Estimates, from a fitted model

For each compound: ML-estimated phononic thermal conductivity [W/(m K)]; ML-estimated volume per atom [Å³]; ML-estimated highest optical mode frequency [cm⁻¹]; ML-estimated bulk modulus [GPa]
Na2Pd3S2 (R-3m, No. 166) is 1.64, 18.55, 350, 63
LaSI is 1.25, 32.1, 270, 37.2
TaSe4 is 3.35, 22.8, 270, 45.0
Ta8Pd7Se34 is 4.74, 21.8, 280, 39.5
TbMnO is 9.3, 15.22, 410, 116
TaAuSn is 3.26, 20.1, 180, 136
FeNiPt6 is 3.50, 14.28, 220, 251
Y5AgC6O20 is 1.88, 12.00, 1600, 109
Ge0.2Sn0.8Cr2O4 is 6.4, 11.81, 740, 122
GeS0.85Se0.15 is 1.94, 21.0, 310, 37.5
Sc0.09AsGa0.91 is 13.9, 22.8, 310, 72
Rb2PtSe2 is 1.69, 29.1, 210, 34.8
SiPSe3 is 2.39, 24.3, 630, 27.2
CdGaCuSe3 is 2.86, 23.8, 260, 61
FeCoSb6 is 3.76, 22.8, 270, 88
DyNa4P12 is 1.56, 22.1, 520, 31.8